Machine-learning estimates, not calculations

surrogate HSE06 hybrid DFT run on monoclinic ordered Hf0.5Zr0.5O2 (space group Pc), V_Hf-Zn_Zr pair, an ordered alloy finished: association energy (Zn_Zr^{+1} + V_Hf^{0} → (Zn_Zr–V_Hf)^{+1}, energy cost of separating the pair) = 1.34 eV
ML-HSE06 hybrid DFT run on monoclinic ZrO2, Si_Zr-Li_Zr pair finished: association energy (Li_Zr^{+1} + Si_Zr^{0} → (Li_Zr–Si_Zr)^{+1}, energy cost of separating the pair) = 1.17 eV
surrogate HSE06 hybrid DFT run on theta-Al2O3 (space group C2/m), N_O-I_O pair finished: association energy (neutral pair from neutral constituents, energy cost of separating the pair) = 4.54 eV
ML-predicted HSE06 hybrid DFT run on monoclinic HfO2 (space group P2_1/c), V_Hf-In_Hf pair (remark: shallow levels aren't counted) finished: charge-state transition level (0/−1) referenced to the VBM = 1.14 eV
ML-predicted HSE06 hybrid DFT run on cubic CeO2, K_i-C_Ce pair finished: association energy (C_Ce^{0} + K_i^{+1} → (C_Ce–K_i)^{+1}, energy cost of separating the pair) = 0.89 eV
ML-estimated HSE06 hybrid DFT run on 2H-WS2, Se_S-Ni_W pair finished: association energy (EF = Ev + Eg/2, energy cost of separating the pair) = 0.06 eV
ML-predicted HSE06 hybrid DFT run on 4H-SiC, O_Si-Cl_C pair finished: association energy (Cl_C^{+1} + O_Si^{0} → (Cl_C–O_Si)^{+1}, energy cost of separating the pair) = 4.27 eV
ML-predicted HSE06 hybrid DFT run on A-type La2O3, V_La-B_La pair (remark: shallow levels aren't counted) finished: charge-state transition level (+1/0) referenced to the VBM = 0.9 eV
ML-predicted HSE06 hybrid DFT run on c-Si, Si_i-Fe_i pair finished: association energy (neutral pair from neutral constituents, energy cost of separating the pair) = 1.55 eV
ML-HSE06 hybrid DFT run on zincblende ZnSe (space group F-43m), Mo_Zn-In_Zn pair finished: association energy (neutral pair from neutral constituents, energy cost of separating the pair) = 0.5 eV
estimated HSE06 hybrid DFT run on h-BN, V_N-Zr_B pair finished: association energy (n-type limit, EF = Ec, energy cost of separating the pair) = 3.64 eV
ML-estimated HSE06 hybrid DFT run on monoclinic ZnGaInO4 (space group P2/m), W_Ga-Be_In pair, an ordered alloy finished: association energy (Be_In^{-1} + W_Ga^{+2} → (Be_In–W_Ga)^{+1}, energy cost of separating the pair) = 0.83 eV